Surrogate-model predictions

crystal; functional; remark; result
film of hexagonal Hf (10-11) on cubic Bi2Ir2O7 (111); surrogate r2SCAN+rVV10; -; interface separation energy 5.63 J/m²
film of trigonal HfSe2 (0001) on orthorhombic Ca3VN3 (010); surrogate r2SCAN+rVV10; -; interface separation energy 0.78 J/m²
film of cubic CaF2 (110) on tetragonal Sr3Ti2O7 (001); surrogate r2SCAN+rVV10; -; interface separation energy 0.63 J/m²
film of TiSi2 (021) [Cmcm] on orthorhombic NdGaO3 (001); surrogate r2SCAN+rVV10; this method failed a lab check: work of separation; interface separation energy 1.47 J/m²
film of cubic HoRh (100) on orthorhombic RbO (011); surrogate r2SCAN+rVV10; this method failed a lab check: work of separation; interface separation energy 1.26 J/m²
film of tetragonal TaP (101) on rhombohedral Bi (0001); surrogate r2SCAN+rVV10; -; interface separation energy 1 J/m²
film of hexagonal Pt2Si3 (0001) on cubic NdCd (110); surrogate r2SCAN+rVV10; -; interface separation energy 2.7 J/m²
film of cubic Co2MnAl (100) on cubic Sr3SnO (100); surrogate r2SCAN+rVV10; -; interface separation energy 1.99 J/m²
Fm-3m Ir2P(110) on P-3m1 Ag2F(10-10); surrogate r2SCAN+rVV10; -; interface separation energy 1.91 J/m²
film of hexagonal TiB2 (0001) on orthorhombic GdGaO3 (100); surrogate r2SCAN+rVV10; this method failed a lab check: work of separation; interface separation energy 3.5 J/m²
Fd-3m NdPt2(100) on P4/nmm LaCuOSe(102); surrogate r2SCAN+rVV10; this method failed a lab check: work of separation; interface separation energy 1.67 J/m²
film of orthorhombic LaCrO3 (100) on monoclinic ZrSe3 (001); surrogate r2SCAN+rVV10; -; interface separation energy 0.43 J/m²
film of cubic LaRu2 (100) on cubic HoTl (110); surrogate r2SCAN+rVV10; -; interface separation energy 2.86 J/m²
film of orthorhombic MoP2 (010) on rhombohedral Al2O3 (01-12); surrogate r2SCAN+rVV10; this method failed a lab check: work of separation; interface separation energy 0.67 J/m²
Bi2O3 (010) with a Hf (0001) overlayer; surrogate r2SCAN+rVV10; this method failed a lab check: a work of adhesion's change between two substrates; work of interfacial separation per unit area 2.77 J/m²
Fm-3m ZrN(100) on P63/mmc Nb4AlC3(0001); surrogate r2SCAN+rVV10; -; interface separation energy 2.45 J/m²
P6/mmm BaAg5(10-10) on Fm-3m Ni(100); surrogate r2SCAN+rVV10; -; interface separation energy 2.62 J/m²
P63/mmc Sr(10-10) on P63/mmc Ho(0001); surrogate r2SCAN+rVV10; -; interface separation energy 1.43 J/m²
Pmmn Cu3Al(001) on Pmmn Ag3Sn(100); surrogate r2SCAN+rVV10; -; interface separation energy 2.23 J/m²
P63/mmc Hf(10-10) on Fm-3m NaF(100); surrogate r2SCAN+rVV10; this method failed a lab check: work of separation; interface separation energy 1.18 J/m²
film of trigonal MgAl2C2 (0001) on orthorhombic CsS (010); surrogate r2SCAN+rVV10; -; interface separation energy 0.49 J/m²
film of tetragonal Sn (110) on hexagonal Mg (0001); surrogate r2SCAN+rVV10; -; interface separation energy 1.29 J/m²
film of cubic Ca (100) on tetragonal LaCuOS (001); surrogate r2SCAN+rVV10; this method failed a lab check: work of separation; interface separation energy 2.63 J/m²
film of cubic GaP (111)A on cubic Si (111); surrogate r2SCAN+rVV10; -; interface separation energy 2.03 J/m²